Estimated by a model fitted to DFT

estimated r2SCAN+rVV10 run on hexagonal Zr(10-10) on a cubic ZnS(100) substrate (remark: this method failed a lab check: work of separation) finished: W_sep = 2.81 J/m^2
estimated r2SCAN+rVV10 run on trigonal La2O3(0001) on a trigonal TiS2(0001) substrate finished: W_sep = 0.59 J/m^2
estimated r2SCAN+rVV10 run on monoclinic Ta2Te3(20-1) on a TaN(10-11) (P-62m) substrate finished: W_sep = 0.85 J/m^2
estimated r2SCAN+rVV10 run on Fm-3m NiO(100) on C2/m HgCdO2(11-1) finished: W_sep = 1.1 J/m^2
estimated r2SCAN+rVV10 run on bcc Nb(100) on a tetragonal Ta5Si3(211) substrate finished: W_sep = 4.45 J/m^2
estimated r2SCAN+rVV10 run on Cr(110) on a Si-ended Mo3Si(110) substrate (remark: this method has passed no lab check, and failed one on pairs that react) finished: W_sep = 4.29 J/m^2
estimated r2SCAN+rVV10 run on orthorhombic ZnSb(010) on an orthorhombic BaPdS2(110) substrate finished: W_sep = 0.41 J/m^2
estimated r2SCAN+rVV10 run on orthorhombic Pd3S(110) on an orthorhombic Ag3Sn(001) substrate finished: W_sep = 2.55 J/m^2
estimated r2SCAN+rVV10 run on orthorhombic SrSn(010) on a cubic HfRu(111) substrate finished: W_sep = 2 J/m^2
estimated r2SCAN+rVV10 run on β-WP2(010) on a tetragonal Nb4O5(100) substrate finished: W_sep = 3.51 J/m^2
estimated r2SCAN+rVV10 run on Cmcm CaTi2O4(001) on Pm-3m TiTc(100) finished: W_sep = 2.63 J/m^2
estimated r2SCAN+rVV10 run on hexagonal NiAs(10-11) on a hexagonal Ti2GaC(0001) substrate finished: W_sep = 4.5 J/m^2